Surrogate-model predictions

compound	symmetry	system	functional	remark	result
cubic yttrium oxide	-	H interstitial adjacent to an As substitutional on O	ML-HSE06	-	binding energy (positive if they attract) (Fermi level at mid-gap) 1.3 eV
wurtzite ZnO	P63mc	In on Zn's site next to interstitial Zn	estimated HSE06	-	binding energy (positive if they attract) (In_Zn(+1) + Zn_i(+2) + 2 e⁻ → In_Zn–Zn_i(+1)) -0.5 eV
4H-silicon carbide	P63mc	N interstitial adjacent to a Zn substitutional on C	ML-HSE06	-	binding energy (positive if they attract) (Zn_C(-2) + N_i(-1) → Zn_C–N_i(-3)) -0.79 eV
alpha-quartz silica	-	Cu interstitial adjacent to a Re substitutional on Si	surrogate HSE06	-	binding energy (positive if they attract) (Fermi level at mid-gap) 0.32 eV
wurtzite gallium nitride	P63mc	Be interstitial adjacent to a Hf substitutional on Ga	ML-predicted HSE06	shallow levels aren't counted	transition level above valence band (+3/+1) 2.84 eV
C	Fd-3m	B on C's site next to In on C's site	estimated HSE06	-	binding energy (positive if they attract) (between neutral defects) 2.79 eV
monoclinic ZrO2	P21/c	As on O's site next to Ca on Zr's site	ML-predicted HSE06	shallow levels aren't counted	transition level above valence band (+5/+3) 1.21 eV
monoclinic ordered Hf0.5Zr0.5O2	Pc	Sr substitutional on Hf adjacent to a B substitutional on Hf, ordered alloy structure	estimated HSE06	-	binding energy (positive if they attract) (B_Hf(-1) + Sr_Hf(0) → B_Hf–Sr_Hf(-1)) 1.91 eV
h-boron nitride	P63/mmc	Li interstitial adjacent to a Mo substitutional on B	estimated HSE06	-	binding energy (positive if they attract) (Mo_B(+2) + Li_i(+1) → Mo_B–Li_i(+3)) -0.98 eV
monoclinic gallium oxide	-	vanadium interstitial adjacent to the Cr interstitial	estimated HSE06	-	binding energy (positive if they attract) (Cr_i(+2) + vanadium_i(+3) → Cr_i–vanadium_i(+5)) -1.39 eV
monoclinic hafnium oxide	P21/c	Hf self-interstitial adjacent to a Mo substitutional on Hf	estimated HSE06	-	binding energy (positive if they attract) (Mo_Hf(0) + Hf_i(+3) → Mo_Hf–Hf_i(+3)) 1.06 eV
monoclinic IGZO (InGaZnO4)	P2/m	O self-interstitial adjacent to a Sc substitutional on Ga, ordered alloy structure	estimated HSE06	shallow levels aren't counted	transition level above valence band (+1/0) 0.74 eV
θ-alumina	C2/m	Y substitutional on Al adjacent to a Ta substitutional on Al	ML-HSE06	shallow levels aren't counted	transition level above valence band (-1/-2) 6.36 eV
sphalerite zinc telluride	-	Zr substitutional on Zn adjacent to a Zr substitutional on Zn	ML-predicted HSE06	shallow levels aren't counted	transition level above valence band (+4/+2) 0.55 eV
A-lanthanum oxide	-	Na interstitial adjacent to a Sb substitutional on La	ML-predicted HSE06	shallow levels aren't counted	transition level below conduction band (+1/-1) 1.29 eV
wurtzite aluminum nitride	P63mc	C interstitial adjacent to a Zr substitutional on Al	ML-predicted HSE06	-	binding energy (positive if they attract) (Fermi level at the valence band's top) -1.99 eV
cubic indium oxide (In2O3)	Ia-3	Ag hopping between interstitial positions, bixbyite, +2 charge state	surrogate r²SCAN	-	migration barrier 0.78 eV
tetragonal strontium titanate (SrTiO3)	I4/mcm	diffusion of O-site N via O vacancies, tetragonal, -1 charge state	surrogate r²SCAN	-	migration barrier 2.28 eV
CoSi2	Fm-3m	Sn migration by the vacancy mechanism, fluorite-type, on Si's site, paired with a vacancy of Si	ML-estimated r²SCAN	-	migration barrier 2.16 eV
HfSiO4	I41/amd	Cl on O's site next to La on Hf's site	ML-estimated HSE06	shallow levels aren't counted	transition level above valence band (+2/+1) 0.11 eV
diamond cubic Si	Fd-3m	Se on Si's site next to interstitial Li	surrogate HSE06	-	binding energy (positive if they attract) (Se_Si(+1) + Li_i(+1) → Se_Si–Li_i(+2)) -0.23 eV
2H-tungsten disulfide	P63/mmc	Mn interstitial adjacent to a Hf substitutional on W	ML-estimated HSE06	-	binding energy (positive if they attract) (Fermi level at mid-gap) 2.12 eV
cubic zinc selenide (ZnSe)	F-43m	Pd hopping between interstitial positions, zinc-blende, neutral	surrogate r²SCAN	-	migration barrier 0.4 eV